Estimates for ideal, clean interfaces

crystal, theory, remark, work of separation [J/m²]
F-43m GaAs(110) on I-42d ZnSnAs2(110), ML-r2SCAN+rVV10, -, 1.64
HoMg(110)/Tm(101̄0), ML-r2SCAN+rVV10, -, 2.03
tetragonal BaTiO₃(110)/AlInP₂(100) [zincblende (110)], ML-r2SCAN+rVV10, -, 1.75
CuZn(110)/Zr-terminated SrZrO₃(101), ML-r2SCAN+rVV10, this method failed a lab check: a work of adhesion's change between two substrates, 1.11
Mo₃Ge(100)/K₂PdCl₄(001), ML-r2SCAN+rVV10, this method failed a lab check: work of separation, 1.62
Pnma TiB(101) on P63/mmc Sm(0001), ML-r2SCAN+rVV10, -, 3.09
Im-3m Li(100) on Pnma BaI2(101), ML-r2SCAN+rVV10, this method failed a lab check: work of separation, 0.49
Im-3m K(110) on Pnma PtGe(011), ML-r2SCAN+rVV10, -, 1.3
Pbcn Mo2C(010) on P4/mmm TiAl(001), ML-r2SCAN+rVV10, -, 5.05
KZnF₃(100)/TiNiSn(110), ML-r2SCAN+rVV10, -, 1.41
TiC(100)/LiO(101̄0), ML-r2SCAN+rVV10, this method failed a lab check: work of separation, 1.05
RuO₂(110)/AgCl(100), ML-r2SCAN+rVV10, this method failed a lab check: work of separation, 0.84
HfMo₂(110)/AuZn(110), ML-r2SCAN+rVV10, -, 3.89
NbTe₄(100)/TaN(112̄0) [P6̄2m], ML-r2SCAN+rVV10, -, 0.45
K₂PtCl₄(111)/Pr₂O₂S(011̄1), ML-r2SCAN+rVV10, -, 0.67
MnAs(101̄0)/NaInSe₂(101̄4), ML-r2SCAN+rVV10, this method failed a lab check: work of separation, 0.44
CdSiAs₂(110)/AgAuF₄(110), ML-r2SCAN+rVV10, -, 1.06
KTbS₂(101̄4)/InP(100), ML-r2SCAN+rVV10, -, 0.74
SiO₂(100) [P4₁2₁2]/Sc₄C₃(110), ML-r2SCAN+rVV10, -, 3.47
La₂O₂S(0001)/MgO₂H₂(0001), ML-r2SCAN+rVV10, -, 0.72
Mo(110)/Mo₂N(100), ML-r2SCAN+rVV10, "this method has passed no lab check, and failed one on pairs that react", 4.44
I41/amd YVO4(110) on I41/amd YPO4(110), ML-r2SCAN+rVV10, -, 1.35
MoP(101̄1)/CuAl₂(110), ML-r2SCAN+rVV10, -, 3.27
TiRu(100)/6H SiC(101̄0), ML-r2SCAN+rVV10, this method failed a lab check: work of separation, 5.2
Ru₂Si(010)/TiAl(001), ML-r2SCAN+rVV10, -, 5.23
Cu(001)/HfGeO₄(001), ML-r2SCAN+rVV10, this method failed a lab check: a work of adhesion's change between two substrates, 1.05
Fm-3m Rh(110) on C2/c YNbO4(010), ML-r2SCAN+rVV10, this method failed a lab check: work of separation, 1.09
orthorhombic BaTiO₃(100)/LaCuO₂(011̄2), ML-r2SCAN+rVV10, -, 1.53
Sc₃InN(100)/FeSi(100), ML-r2SCAN+rVV10, this method failed a lab check: work of separation, 4.25
Ta(100)/SrIn₂O₄(100), ML-r2SCAN+rVV10, this method failed a lab check: work of separation, 3.64
HoTe(100)/LiAlSi(110), ML-r2SCAN+rVV10, this method failed a lab check: work of separation, 1
ThN(100)/K₂Pt(110), ML-r2SCAN+rVV10, this method failed a lab check: work of separation, 1.07